Task: estimate the ML-r²SCAN+rVV10 with HSE06 band edges result for 1L-WS2 contacted by Cu(110) (remark: this method failed a lab check).
Answer: n-SBH 0.6 eV

Task: estimate the ML-r2SCAN result for BeZr on an a-Al2O3 substrate (remark: a learned potential made the glass; this method failed a lab check).
Answer: Φ_m,eff 3.6 eV

Task: estimate the ML-r2SCAN result for MnCr2Co [F-43m].
Answer: mean linear CTE at room temperature 12 10⁻⁶/K

Task: estimate the ML model of a dielectric-dependent hybrid with spin–orbit coupling result for the Pb0.5Ba0.5ZrO3/SrSnO3 heterojunction (substrate: GdScO3(001)) (remark: this method failed a lab check).
Answer: ΔE_v (first layer relative to the second layer) 1.4 eV

Q: What does ML-r2SCAN give for the (10-10) surface of Y3AsSe3 [R3c]?
A: The specific surface energy is 0.8 J/m².

Task: estimate the ML-r²SCAN with HSE06 band edges result for an O monovacancy in GaSbO4 (gallium antimonate) [#113] (remark: further charges may be stable).
Answer: E(0/+) - E_VBM 2.2 eV

Q: What does ML-r²SCAN+U give for GdBi3Fe4O12 [Pm]?
A: The predicted energy band gap is 2.3 eV.

Task: estimate the ML-r2SCAN result for Ca2CuGe [P21/m].
Answer: resistivity ρ at 300 K 60 uOhm cm